{"formula": "InGa3Te6", "sg": "C2/c", "xc": "ML-r2SCAN meta-GGA", "hole mass [m_e]": 0.69}
{"formula": "PuNa₃I₆", "sg": "C2, monoclinic", "xc": "ML-r2SCAN+U+rVV10", "hole mass [m_e]": 8.0}
{"formula": "NpYSr₂O₆", "sg": "P2₁/c, monoclinic", "xc": "ML-r2SCAN meta-GGA", "hole mass [m_e]": 11.8}
{"formula": "TiMn5SnO14", "sg": "P-1", "xc": "ML-r2SCAN+U", "hole mass [m_e]": 6.0}
{"formula": "Au₇CoS₁₂", "sg": "P1̄, triclinic", "xc": "ML-r2SCAN+rVV10", "hole mass [m_e]": 1.40}
{"formula": "InAl₂K₆Cs₃F₁₈", "sg": "P3̄1c, trigonal", "xc": "ML-r2SCAN+rVV10, averaged at 300 K", "mean hole mass [mₑ]": 35}
{"formula": "Ca₂SrGeS₄", "sg": "R32, rhombohedral", "xc": "ML-r2SCAN+rVV10", "hole mass [m_e]": 1.02}
{"formula": "BeRb₃Cl₅", "sg": "P4/mnc, tetragonal", "xc": "ML-r2SCAN+rVV10", "hole mass [m_e]": 5.0}
{"formula": "C₂₆H₃₂Cl₄Ba₄O₂Pt", "sg": "P1̄, triclinic", "xc": "ML-r2SCAN+rVV10", "hole mass [m_e]": 12.2}
{"formula": "SiNH", "sg": "Pmn2₁, orthorhombic", "xc": "ML-r2SCAN meta-GGA", "hole mass [m_e]": 1.42}
{"formula": "S₈H₈F₄Br₂P₂", "sg": "P2₁/c, monoclinic", "xc": "ML-r2SCAN+rVV10", "hole mass [m_e]": 4.4}
{"formula": "TiO₇N₂", "sg": "I2₁2₁2₁, orthorhombic", "xc": "ML-r2SCAN+U", "hole mass [m_e]": 7.5}